Estimated by a model fitted to DFT

ZnTe [F-43m], Ti migration by the interstitial mechanism, zinc-blende, charge 0 by ML-HSE06 -> migration barrier 1.2 eV
β-Si3N4 [P63/m], Be on Si's site next to Mn on Si's site by ML-predicted HSE06 (remark: shallow levels aren't counted) -> acceptor level (0/1-) below Ec 4.9 eV
α-Al2O3, vacancy–Mn defect pair (V(O)–Mn(i)) by ML-HSE06 (remark: shallow levels aren't counted) -> transition level (6+/5+) above Ev 0.08 eV
monoclinic HfO2 [No. 14], S–Y defect pair (S(O)–Y(Hf)) by ML-estimated HSE06 -> binding energy of the complex for (S(O)–Y(Hf)) (q = -1) from S(O) (q = 0) + Y(Hf) (q = -1) (isolated defects minus complex) 0.21 eV
diamond cubic Si, C–Cu defect pair (C(i)–Cu(i)) by ML-estimated HSE06 (remark: shallow levels aren't counted) -> acceptor ionization energy (0/1-) 0.8 eV
C [Fd-3m], F on C's site next to interstitial C by ML-HSE06 (remark: shallow levels aren't counted) -> double donor level (2+/1+) below Ec 5.23 eV
GaAs [F-43m], Fe migration by the vacancy mechanism, zinc-blende, on Ga's site, paired with a vacancy of Ga, charge -1 by ML-predicted r2SCAN -> migration barrier 2.08 eV
zinc blende InP [No. 216], Li–C defect pair (Li(In)–C(i)) by ML-estimated HSE06 (remark: shallow levels aren't counted) -> transition level (2+/0) above Ev 0.2 eV